These calculated values have been blurred a little, so none is exact

approximate HSE06 predicts that F on O's site next to S on O's site in baddeleyite-type HfO2 (remark: a level of F_O–S_O may be missing) has a thermodynamic +1/-1 level above the valence band of 5.49 eV.